Calculated results with some random noise added

We ran approximate HSE06 on the S_O-Sn_Hf complex in m-HfO2 (remark: a level of S_O–Sn_Hf may be missing) and found that its +2/0 charge-state transition energy above the VBM is 1.9 eV.
When Si in place of one Ga atom paired with a F interstitial in crystalline InGaZnO4, with Ga and Zn ordered in rows is calculated with approximate HSE06 (remark: Si_Ga–F_i(+2) can rearrange into a lower defect; Si_Ga–F_i can rearrange into a lower defect; the host may rearrange around Si_Ga–F_i(+2)), the E(+2/+1) − E_VBM is -0.08 eV.
We ran approximate HSE06 on the As_N-Be_Ga complex in wurtzite GaN (remark: As_N–Be_Ga can rearrange into a lower defect) and found that its position of the 0/-1 level above the VBM is 1.68 eV.